These calculated values have been blurred a little, so none is exact

Task: estimate the approximate HSE result for a nearest-neighbor H_{i}–S_{O} pair in monoclinic hafnium(IV) oxide (remark: S_O–H_i(+5) may not be converged; a level of S_O–H_i may be missing).
Answer: trap level Et − Ev (+3/+5) 1.66 eV

Q: What does approximate HSE give for v_{Si} in diamond cubic elemental silicon?
A: The trap level Et − Ev (-1/0) is 0.87 eV.